Surrogate-model predictions

compound & functional & work of separation [J/m²] \\
\hline
hexagonal WC (10-10) on hexagonal Zr3Al3C5 (0001) & surrogate r2SCAN+rVV10 & 3.9 \\